ML-r²SCAN+rVV10 predicts that V(110) on LaInO3(010) (orthorhombic perovskite structure) (remark: this method failed a lab check) has a contact angle of 71 degrees.
ML-DFT-r2SCAN gives Ni₁₀Bi₂Pt₃S₁₄ (space group Fd3̄m) an inverse volume compressibility of 113 GPa.
ML-DFT-r2SCAN predicts that LiPd₆Al (space group Fm3̄m) has a lowest plasmon energy of 12.5 eV.
ML-DFT-r2SCAN predicts that SrGaAlO₄ (space group C2) has a vibrational Helmholtz free energy at 50 K of 71.1 meV per atom.